two-layer MgBi2S4 / ML-r2SCAN+rVV10 (remark: this method failed a lab check) / work of separation 0.305 J/m²
two-layer NiI2 / ML-r2SCAN+rVV10 (remark: this method failed a lab check) / work of separation 0.228 J/m²
two-layer Ca2RhO3Br / ML-r2SCAN+rVV10 (remark: this method failed a lab check) / work of separation 0.325 J/m²
two-layer LuOI / ML-r2SCAN+rVV10 (remark: this method failed a lab check) / work of separation 0.265 J/m²
two-layer HfNbTe4 / ML-r2SCAN+rVV10 (remark: this method failed a lab check) / work of separation 0.361 J/m²
two-layer CaI2 / ML-r2SCAN+rVV10 (remark: this method failed a lab check) / work of separation 0.163 J/m²
bilayer BiTe2 / ML-r2SCAN+rVV10 (remark: this method failed a lab check) / work of separation 0.355 J/m²
bilayer Ta2NS2 / ML-r2SCAN+rVV10 (remark: this method failed a lab check) / work of separation 0.370 J/m²
two-layer Nb3RhSe8 / ML-r2SCAN+rVV10 (remark: this method failed a lab check) / work of separation 0.356 J/m²
two-layer InHCl / ML-r2SCAN+rVV10 (remark: this method failed a lab check) / work of separation 0.215 J/m²
two-layer ScPS4 / ML-r2SCAN+rVV10 (remark: this method failed a lab check) / work of separation 0.229 J/m²
two-layer Ni2BiTe2 / ML-r2SCAN+rVV10 (remark: this method failed a lab check) / work of separation 0.443 J/m²
two-layer ScOBr / ML-r2SCAN+rVV10 (remark: this method failed a lab check) / work of separation 0.213 J/m²
two-layer AcTe2Se / ML-r2SCAN+rVV10 (remark: this method failed a lab check) / work of separation 0.361 J/m²
two-layer Nb2NiTe4 / ML-r2SCAN+rVV10 (remark: this method failed a lab check) / work of separation 0.378 J/m²
bilayer CaCl2(H2O)2 / ML-r2SCAN+rVV10 (remark: this method failed a lab check) / work of separation 0.410 J/m²
two-layer Sb2Se3 / ML-r2SCAN+rVV10 (remark: this method failed a lab check) / work of separation 0.302 J/m²
two-layer LaHBr2 / ML-r2SCAN+rVV10 (remark: this method failed a lab check) / work of separation 0.212 J/m²
two-layer GeBr2 / ML-r2SCAN+rVV10 (remark: this method failed a lab check) / work of separation 0.206 J/m²
two-layer NiBr2 / ML-r2SCAN+rVV10 (remark: this method failed a lab check) / work of separation 0.220 J/m²
two-layer YAgAs2Se6 / ML-r2SCAN+rVV10 (remark: this method failed a lab check) / work of separation 0.274 J/m²
bilayer MnBi2Se4 / ML-r2SCAN+rVV10 (remark: this method failed a lab check) / work of separation 0.296 J/m²
bilayer ScTeI / ML-r2SCAN+rVV10 (remark: this method failed a lab check) / work of separation 0.225 J/m²
VCl2 bilayer (space group No. 164) / ML-r2SCAN+rVV10 (remark: this method failed a lab check) / work of separation 0.203 J/m²
two-layer CrBr3 / ML-r2SCAN+rVV10 (remark: this method failed a lab check) / work of separation 0.202 J/m²
bilayer MoNBr3 / ML-r2SCAN+rVV10 (remark: this method failed a lab check) / work of separation 0.184 J/m²
bilayer CdAlCl4 / ML-r2SCAN+rVV10 (remark: this method failed a lab check) / work of separation 0.165 J/m²
two-layer InTeBr / ML-r2SCAN+rVV10 (remark: this method failed a lab check) / work of separation 0.203 J/m²
two-layer Ni2AsS2 / ML-r2SCAN+rVV10 (remark: this method failed a lab check) / work of separation 0.454 J/m²
two-layer Pb3As2Te6 / ML-r2SCAN+rVV10 (remark: this method failed a lab check) / work of separation 0.349 J/m²
two-layer SrHI / ML-r2SCAN+rVV10 (remark: this method failed a lab check) / work of separation 0.251 J/m²
two-layer CrHBr / ML-r2SCAN+rVV10 (remark: this method failed a lab check) / work of separation 0.243 J/m²